Estimated by a model fitted to DFT

When a nearest-neighbor pair of a Be interstitial and substitutional Sn on the Zn sublattice in wurtzite ZnO is calculated with ML-HSE06 (remark: shallow levels aren't counted), the transition level above valence band (+4/+2) is 1.51 eV.
When N(Si) diffusing via V(Si) carrying total charge 0 in 4H-SiC is calculated with ML-r2SCAN, the long-range migration barrier is 6.55 eV.
We ran ML-estimated HSE06 on Hf on Zn's site next to interstitial O in zinc-blende ZnTe and found that its defect-pair binding energy for Hf_Zn(0) + O_i(0) → Hf_Zn–O_i(0) is 0.41 eV.
When magnesium replacing a gallium atom paired with a Fe_i interstitial in zinc-blende GaAs is calculated with surrogate HSE06, the reaction energy gain for Mg_Ga(-1) + Fe_i(0) → Mg_Ga–Fe_i(-1) is 0.18 eV.
When B substituting for Si paired with a F_Si substitution in c-Si is calculated with estimated HSE06, the binding energy (positive if they attract) (B_Si(-1) + F_Si(+3) → B_Si–F_Si(+2)) is 1.6 eV.
We ran estimated HSE06 on a nearest-neighbor pair of an extra, interstitial Fe atom and Ca replacing an Al atom in α-Al2O3 and found that its binding energy (Fermi level at mid-gap) is 0.68 eV.
We ran ML-HSE06 on a Ga_B substitution next to substitutional zirconium on the boron sublattice in h-BN (P63/mmc) and found that its binding energy (Fermi level at mid-gap) is 0.24 eV.
When interstitial Co next to interstitial N in wurtzite AlN (P63mc) is calculated with surrogate HSE06, the binding energy (positive if they attract) (Co_i(-1) + N_i(-1) → Co_i–N_i(-2)) is 2.29 eV.